ML estimates.

Q: What does ML-DFT-r2SCAN give for Zn2MnAl3 (R-3m)?
A: The mean sound speed is 3.90 km/s.

Q: What does ML-DFT-r2SCAN give for Sc₆SnP₃Se₂ (C2/m, #12)?
A: The mean sound speed is 3.96 km/s.

Q: What does ML-DFT-r2SCAN give for Sc₆Rh₅Pt (R3, #146)?
A: The mean sound speed is 2.68 km/s.

Q: What does ML-DFT-r2SCAN give for Sc₂RhCuAl₄ (Amm2, #38)?
A: The mean sound speed is 4.20 km/s.